# Machine-learning estimates for materials that may not exist

[ML-r2SCAN+rVV10 with HSE06 band edges] Pt3Sn(111) contact to 1L phosphorene (remark: this method failed a lab check): electron Schottky barrier = 0.44 eV
[ML-r2SCAN+rVV10 with HSE06 band edges] CoSi2(111) contact to 1L arsenene (remark: this method failed a lab check): electron Schottky barrier = 0.83 eV
[ML-r2SCAN+rVV10 with HSE06 band edges] monolayer MoS2 on Fe(100) (remark: this method failed a lab check): electron Schottky barrier = 0.55 eV
[ML-r2SCAN+rVV10 with HSE06 band edges] TiN(110) contact to 1L h-BN (remark: this method failed a lab check): electron Schottky barrier = 1.42 eV
[ML-r2SCAN+rVV10 with HSE06 band edges] monolayer SnS on Ti3C2Cl2 (remark: this method failed a lab check): electron Schottky barrier = 1.63 eV
[ML-r2SCAN+rVV10 with HSE06 band edges] Ru(10-11) contact to 1L PbI2 (remark: this method failed a lab check): electron Schottky barrier = 0.38 eV
[ML-r2SCAN+rVV10 with HSE06 band edges] Mo(111) contact to 1L WSe2 (remark: this method failed a lab check): electron Schottky barrier = 0.68 eV
[ML-r2SCAN+rVV10 with HSE06 band edges] Mo(110) contact to 1L GaSe (remark: this method failed a lab check): electron Schottky barrier = 0.95 eV